Neural-network predictions for possibly hypothetical materials (not calculations)

| Compound | Space group | Theory | E_coh per atom [eV atom⁻¹] |
|---|---|---|---|
| rhombohedral Sc2Si3Pd | No. 166 | ML-r²SCAN | 5.13 |
| trigonal PtNb2Re3 | No. 164 | ML-r²SCAN | 7.24 |
| Ti2WO7 | P-1 | ML-r2SCAN+rVV10 | 6.80 |
| CaBaPd2As2 | P-3m1 | ML-r²SCAN | 4.09 |
| cubic NbCo4Al | No. 216 | ML-r²SCAN | 5.01 |
| V4Mo4Fe | I4/mmm | ML-r²SCAN | 5.14 |
| F20H18O2 | P-1 | ML-r2SCAN+rVV10 | 3.18 |
| Mn2Cu2Sn | C2/m | ML-r²SCAN | 3.53 |
| Ca3MoN3 | Cmcm | ML-r²SCAN | 4.77 |
| cubic Y16Rh15As | No. 225 | ML-r²SCAN | 5.56 |
| tetragonal La2CuBPt6Au2 | No. 107 | ML-r²SCAN | 5.66 |
| monoclinic Ba5As4Pd5Rh | No. 6 | ML-r²SCAN | 4.09 |
| hexagonal Ni2SiSe2 | No. 194 | ML-r2SCAN+rVV10 | 4.47 |
| orthorhombic Ba2Ca7 | No. 63 | ML-r2SCAN+rVV10 | 2.16 |
| trigonal Mg2AgB3 | No. 164 | ML-r²SCAN | 4.29 |
| TaMo2Te6 | C2/m | ML-r2SCAN+rVV10 | 4.23 |
| tetragonal SbRu4AlMg2 | No. 123 | ML-r²SCAN | 4.60 |
| Au4GeBi | F-43m | ML-r²SCAN | 3.13 |
| tetragonal CoPd2Cu | No. 123 | ML-r²SCAN | 4.25 |
| CaRhAl4 | Pmma | ML-r²SCAN | 4.26 |
| tetragonal La3HfIn6Bi3Ir2 | No. 123 | ML-r2SCAN+rVV10 | 4.42 |
| orthorhombic BaCa6La2In9 | No. 23 | ML-r²SCAN | 3.00 |
| tetragonal BeHgMgInTe4 | No. 82 | ML-r²SCAN | 2.64 |
| rhombohedral CuZn2Al | No. 160 | ML-r²SCAN | 2.64 |